Surrogate-model predictions

Task: estimate the estimated r2SCAN+rVV10 result for the B6As(0001) (R-3m)/InP(110) (F-43m) interface.
Answer: separation work 2.03 J m-2

Task: estimate the estimated r2SCAN+rVV10 result for the FeAl6(001) (Cmcm)/Ge2Sb2Te5(0001) (P-3m1) interface (remark: this method failed a lab check: work of separation).
Answer: separation work 0.91 J m-2

Q: What does estimated r2SCAN+rVV10 give for the Rh2O3(001) (Pbcn)/MgTe2(110) (Pa-3) interface?
A: The separation work is 2.13 J m-2.

Q: What does estimated r2SCAN+rVV10 give for the Ag(100) (Fm-3m)/BaCu2S2(100) (Pnma) interface (remark: this method failed a lab check: work of separation)?
A: The separation work is 1.5 J m-2.

Q: What does estimated r2SCAN+rVV10 give for the Co(100) (Fm-3m)/HfO2(100) (Pca21) interface (remark: this method failed a lab check: work of separation)?
A: The separation work is 1.73 J m-2.

Task: estimate the estimated r2SCAN+rVV10 result for the FeRh(110) (Pm-3m)/C(110) (Fd-3m) interface (remark: this method failed a lab check: work of separation).
Answer: separation work 4.23 J m-2

Q: What does estimated r2SCAN+rVV10 give for the V3Si(100) (Pm-3n)/PdSi(101) (Pnma) interface?
A: The separation work is 3.5 J m-2.

Task: estimate the estimated r2SCAN+rVV10 result for Pm-3m HoTl(110) on Pnma BaCO3(001) (remark: this method failed a lab check: work of separation).
Answer: separation work 1.03 J m-2